Output of a DFT surrogate for real and hypothetical materials (not first-principles results).

[ML-DFT-r2SCAN] Ca2AgAlB9 (space group I4/mmm): predicted bandgap = 0.0 eV
[ML-DFT-r2SCAN] U2CuNi3 (space group Cmmm): bulk resistivity at room temperature = 61 micro-ohm cm
[ML-DFT-r2SCAN] amorphous La87Ni7Si6 oxide (remark: a learned potential made the glass): static relative permittivity ε_r = 25
[ML-DFT-r2SCAN] RhAuIn2 (space group P4/mmm): ω_p = 6.5 eV